Estimated by a model fitted to DFT

Compound; System; Theory; Migration barrier [eV]
polar orthorhombic HfO2; interstitial Mg diffusion, neutral charge state; ML-predicted DFT (r2SCAN); 1.95
4H-SiC; interstitial Hf diffusion, 1+ charge state; ML-predicted DFT (r2SCAN); 2.16
corundum Al2O3; interstitial Fe diffusion, 1+ charge state; ML-estimated hybrid DFT (HSE06); 2.6
β-Ga2O3; interstitial P diffusion, 1- charge state; estimated DFT (r2SCAN); 0.94